# Output of a DFT surrogate (not first-principles results)

With ML-DFT-r2SCAN, we obtain for YIrAg2 (P4/mmm) a resistivity times mean free path along best axis of 24.3 ×10⁻¹⁶ Ω m².
Calculations on CuCo3LaC (P6/mmm) with ML-DFT-r2SCAN yield a resistivity times mean free path along best axis of 20.8 ×10⁻¹⁶ Ω m².